These calculated values have been blurred a little, so none is exact

formula	space group	case	functional	remark	result
α-Al2O3	R-3c	complex of a single Y atom replacing Al and substitutional Ti on the Al site at nearest-neighbour separation	approximate HSE06	-	energy lowering upon pairing, Ti_Al(+1) + Y_Al(+1) → Ti_Al–Y_Al(+2) 0.22 eV
rutile GeO2	P42/mnm	Al on the Ge site next to a V_O vacancy	approximate HSE06	-	stabilization energy of the pair in Al_Ge(-1) + v_O(0) → Al_Ge–v_O(-1) 0.13 eV
cubic diamond (C)	-	one S atom in place of a host C atom as a nearest neighbour of one S atom in place of a host C atom	approximate HSE06	-	defect-pair binding energy for S_C(0) + S_C(0) → S_C–S_C(0) 1.71 eV
α-quartz SiO2	-	nearest-neighbor pair of S replacing an O atom and Hf in place of one Si atom	approximate HSE06	Hf_Si–S_O(+3) may not be converged; S_O(+2) may not be converged; the host may rearrange around S_O(+2)	binding energy evaluated at the valence band's top 2.21 eV
c-Si	-	P-on-Si substitution adjacent to In occupying one Si site	approximate HSE06	-	neutral complex dissociation energy 1.59 eV
zinc-blende GaSb	F-43m	Te occupying one Sb site paired with Te on the Sb sublattice at nearest-neighbour distance	approximate HSE06	-	neutral-state association energy -0.76 eV
litharge-type SnO	-	Ga replacing a Sn atom next to a Ga atom occupying a Sn site	approximate HSE06	-	neutral binding energy 0.22 eV
wurtzite BeO	-	Li_Be-V_Be pair	approximate HSE06	Li_Be–v_Be can rearrange into a lower defect	reaction energy gain for Li_Be(-1) + v_Be(0) → Li_Be–v_Be(-1) 0.54 eV
bulk 2H-WSe2	-	Ta_W-V_W complex	approximate HSE06	-	fixed-charge binding energy for Ta_W(-1) + v_W(0) + h⁺ → Ta_W–v_W(0) 0.14 eV
4H-SiC	-	Ge_Si substitution paired with a C_i interstitial	approximate HSE06	-	reaction energy gain for Ge_Si(0) + C_i(+2) → Ge_Si–C_i(+2) 0.01 eV
diamond-cubic Ge	Fd-3m	complex of interstitial H and the O interstitial at nearest-neighbour separation	approximate HSE06	-	fixed-charge binding energy for H_i(+1) + O_i(0) → H_i–O_i(+1) 0.64 eV
InGaZnO4	P2/m	Li on Zn's site next to Sn on Ga's site, an ordered alloy	approximate HSE06	-	defect-pair binding energy for Li_Zn(0) + Sn_Ga(+1) → Li_Zn–Sn_Ga(+1) -0.03 eV
β-Ga2O3	-	nearest-neighbour pair of a single Ca atom replacing Ga and the C_O substitutional defect	approximate HSE06	-	complex binding energy, C_O(-1) + Ca_Ga(-1) → C_O–Ca_Ga(-2) -1.07 eV
HfO2	Pca21	complex of Sr substituting for Hf and the Sc_Hf substitutional defect at nearest-neighbour separation	approximate HSE06	-	binding energy at E_F = the conduction band's bottom -0.42 eV
HfSiO4	I41/amd	complex of fluorine substituting for oxygen and a missing oxygen atom	approximate HSE06	the host may rearrange around F_O(-1)	energy gain upon F_O(-1) + v_O(0) → F_O–v_O(-1) 0.41 eV
hexagonal La2O3	P-3m1	Y_La substitutional defect paired with the O_i defect at nearest-neighbour distance	approximate HSE06	-	association energy for Y_La(0) + O_i(-2) → Y_La–O_i(-2) 0.1 eV
HfZrO4	Pc	nearest-neighbour pair of Sr on the Hf sublattice and Sc on the Hf sublattice, an ordered alloy	approximate HSE06	-	binding energy (positive if they attract) (Sc_Hf(-1) + Sr_Hf(-2) → Sc_Hf–Sr_Hf(-3)) -0.39 eV
wurtzite GaN	P63mc	As occupying one N site next to substitutional P on the N site	approximate HSE06	-	energy released by the reaction As_N(0) + P_N(0) → As_N–P_N(0) 0.34 eV
wurtzite ZnO	-	Cl atom occupying an O site paired with a Sn atom occupying a Zn site	approximate HSE06	-	charge-conserving binding energy for Cl_O(+1) + Sn_Zn(+1) + e⁻ → Cl_O–Sn_Zn(+1) -0.48 eV
zinc-blende InP	-	C_P-Mg_In pair	approximate HSE06	-	binding energy with the Fermi level at the conduction band's bottom -0.31 eV
anatase TiO2	-	complex of a vacant oxygen site and a H_i interstitial	approximate HSE06	the atom fills the vacancy	binding energy (positive if they attract) (v_O(+2) + H_i(+1) + 2 e⁻ → v_O–H_i(+1)) 0.82 eV
β-Si3N4	-	N vacancy and one O atom in place of a host N atom side by side	approximate HSE06	the host may rearrange around O_N–v_N(-4); O_N–v_N(-4) may not be converged; the host may rearrange around O_N(-3); some electrons of O_N(-3) may be the host's own	stabilization energy of the pair in O_N(-3) + v_N(-1) → O_N–v_N(-4) 0.56 eV
monoclinic ZrO2	-	Mg on Zr's site next to a vacancy of O	approximate HSE06	the host may rearrange around Mg_Zr–v_O(+2); the host may rearrange around Mg_Zr(+2)	binding energy for E_F pinned at the host's own trapped hole's level 0.09 eV
w-AlN	-	O_N-Sc_Al complex	approximate HSE06	-	binding energy for all-neutral constituents 1.26 eV
zinc-blende ZnSe	F-43m	Al_Zn-N_Se complex	approximate HSE06	-	neutral complex dissociation energy 3.54 eV
bixbyite In2O3	Ia-3	interstitial F atom and one F atom in place of a host O atom side by side	approximate HSE06	F_i can rearrange into a lower defect	binding energy at E_F = the conduction band's bottom 0.68 eV
cubic ZnTe	-	nearest-neighbor pair of a Zn vacancy and a V_Te vacancy	approximate HSE06	v_Te can rearrange into a lower defect	neutral binding energy 2.9 eV
zinc-blende GaP	-	Zn substituting for Ga adjacent to Zn on the Ga sublattice	approximate HSE06	-	binding energy (positive if they attract) (between neutral defects) -0.2 eV
rutile SnO2	-	single Ta atom replacing Sn directly beside a vacancy on the Sn sublattice	approximate HSE06	Ta_Sn–v_Sn(+2) can rearrange into a lower defect; the host may rearrange around Ta_Sn–v_Sn(+2); a lower state of Ta_Sn–v_Sn(+2) may be missing; Ta_Sn–v_Sn can rearrange into a lower defect; v_Sn(0) can rearrange into a lower defect; the host may rearrange around v_Sn(0); v_Sn can rearrange into a lower defect	reaction energy gain for Ta_Sn(+1) + v_Sn(0) + h⁺ → Ta_Sn–v_Sn(+2) 2.53 eV
zircon, ZrSiO4	-	complex of Y in place of one Zr atom and a H_i interstitial	approximate HSE06	-	binding energy (positive if they attract) (Fermi level at the valence band's top) 0.35 eV
zinc-blende GaAs	F-43m	B on the Ga site next to Si replacing an As atom	approximate HSE06	B_Ga–Si_As(-1) can rearrange into a lower defect	energy released by the reaction B_Ga(0) + Si_As(-1) → B_Ga–Si_As(-1) -0.02 eV
bulk hexagonal BN	-	Mg in place of one B atom paired with Mg substituting for B	approximate HSE06	Mg_B–Mg_B(+2) can rearrange into a lower defect; the host may rearrange around Mg_B–Mg_B(+2); Mg_B–Mg_B can rearrange into a lower defect	energy released by the reaction Mg_B(+1) + Mg_B(+1) → Mg_B–Mg_B(+2) 1.88 eV